Machine-learning estimates, not calculations

Crystal	System	Theory	Remark	Charge-state transition level (2-/3-) referenced to the VBM [eV]
m-hafnium dioxide	complex of a substitutional niobium impurity at the hafnium site and a substitutional silicon impurity at the oxygen site	ML-estimated DFT-HSE06	shallow levels aren't counted	5.14